Values estimated by a neural network for known or invented materials (not first-principles results):

* MgNa2Te2 in Cmc21, No. 36: ML-r2SCAN+rVV10 estimated least direct gap with spin-orbit coupling 2.5 eV
* C12H18N2O2 in C2/c: ML-HSE06 estimated least direct gap with spin-orbit coupling 5.3 eV
* RbSmPo2 in R-3m: ML-r2SCAN+rVV10 (remark: 4f levels left out) estimated least direct gap with spin-orbit coupling 1.2 eV
* K6Al7Sn3Sb12 in Pbcm: ML-HSE06 estimated least direct gap with spin-orbit coupling 0.9 eV
* NaSbO2 in C2/c, No. 15: ML-r2SCAN+rVV10 estimated least direct gap with spin-orbit coupling 2.0 eV
* BiLa3O4Cl4 in Amm2, No. 38: ML-r²SCAN estimated least direct gap with spin-orbit coupling 3.9 eV
* Ca7O6S in R-3, No. 148: ML-r²SCAN estimated least direct gap with spin-orbit coupling 4.0 eV
* SnMgFr2 in Cmcm, No. 63: ML-r²SCAN estimated least direct gap with spin-orbit coupling 0.3 eV
* KSn2V3O12 in R-3c, No. 167: ML-r²SCAN estimated least direct gap with spin-orbit coupling 3.4 eV
* K3SbS4 in P-1, No. 2: ML-r2SCAN+rVV10 estimated least direct gap with spin-orbit coupling 2.7 eV
* Mg8Na12Sb3AsO24 in P3112, No. 151: ML-r²SCAN estimated least direct gap with spin-orbit coupling 3.4 eV
* C15H13ClN2O2 in P-1, No. 2: ML-HSE06 estimated least direct gap with spin-orbit coupling 3.6 eV
* Sn2AgTiLa3Se7S4 in P2, No. 3: ML-r2SCAN+rVV10 estimated least direct gap with spin-orbit coupling 1.0 eV
* SnAlBa2S3F5 in P-1, No. 2: ML-HSE06 estimated least direct gap with spin-orbit coupling 3.3 eV
* V2LaCs3S8 in P-3m1, No. 164: ML-HSE06 estimated least direct gap with spin-orbit coupling 2.5 eV
* C12H10InIO4 in P-1, No. 2: ML-r2SCAN+rVV10 estimated least direct gap with spin-orbit coupling 3.1 eV
* GaIn3ThBr6Cl2 in Pbca, No. 61: ML-r2SCAN+rVV10 estimated least direct gap with spin-orbit coupling 2.3 eV
* InTl3Se3 in P21/m, No. 11: ML-r2SCAN+rVV10 estimated least direct gap with spin-orbit coupling 0.9 eV
* Cs3Sb in P63/mmc, No. 194: ML-HSE06 estimated least direct gap with spin-orbit coupling 0.7 eV
* InK2RbSb2 in Ibam, No. 72: ML-r2SCAN+rVV10 estimated least direct gap with spin-orbit coupling 0.9 eV
* Ga8B12Sb5As9N6 in P21, No. 4: ML-r2SCAN+rVV10 estimated least direct gap with spin-orbit coupling 0.7 eV
* SrAu2SiTe4 in I222: ML-HSE06 estimated least direct gap with spin-orbit coupling 0.6 eV
* Bi2Mg2O5 in P21/c, No. 14: ML-GW (G0W0@r2SCAN) estimated least direct gap with spin-orbit coupling 3.7 eV
* Ho2BaS4 in Pnma, No. 62: ML-r2SCAN+rVV10 (remark: 4f levels left out) estimated least direct gap with spin-orbit coupling 2.0 eV